SrCa2Ag2Al7 in R-3m, rhombohedral
functional: ML-DFT (r2SCAN)
Im ε_inter at ħω = 5 eV: 4.60